Surrogate-model predictions

Y2BiO2 (101)/Mn5Ge3 (10-10) was studied in ML-predicted r²SCAN+rVV10, where its work of separation per unit area equals 1.23 J/m². TiSe (10-10)/Sr2PdO3 (001) was studied in ML-predicted r²SCAN+rVV10 (remark: this method failed a lab check: work of separation), where its work of separation per unit area equals 0.36 J/m². ThN (100)/SbI3 (10-11) was studied in ML-predicted r²SCAN+rVV10 (remark: this method failed a lab check: work of separation), where its work of separation per unit area equals 1.35 J/m². Pm-3m ScPt(110) on P42/mnm MgTa2O6(101) was studied in ML-predicted r²SCAN+rVV10 (remark: this method failed a lab check: work of separation), where its work of separation per unit area equals 1.41 J/m².